Estimated by a model fitted to DFT

cubic Cs₂PtCl₆ (110) on top of cubic Ge (111) / ML-r²SCAN+rVV10 / ideal work of separation (W_sep): 0.48 J m-2
Pnma BaCeO3(001) on Imma BaPbO3(100) / ML-r²SCAN+rVV10 / ideal work of separation (W_sep): 2.68 J m-2
cubic PrMg₂ (100) on top of tetragonal ZnGa₂Te₄ (100) / ML-r²SCAN+rVV10 (remark: this method failed a lab check: work of separation) / ideal work of separation (W_sep): 1.86 J m-2
tetragonal Nb₃Si₂ (100) on top of tetragonal Bi₂MgO₆ (100) / ML-r²SCAN+rVV10 (remark: this method failed a lab check: work of separation) / ideal work of separation (W_sep): 5.7 J m-2
cubic SrPd₂ (100) on top of cubic Yb (110) / ML-r²SCAN+rVV10 / ideal work of separation (W_sep): 2.48 J m-2
Pm-3m PrB6(111) on R32 Ni3Se2(10-11) / ML-r²SCAN+rVV10 / ideal work of separation (W_sep): 1.21 J m-2
tetragonal NbAs (001) on top of rhombohedral KHoS₂ (0001) / ML-r²SCAN+rVV10 (remark: this method failed a lab check: work of separation) / ideal work of separation (W_sep): 0.33 J m-2
tetragonal TaNi₂ (110) on top of tetragonal FePd (101) / ML-r²SCAN+rVV10 / ideal work of separation (W_sep): 4.13 J m-2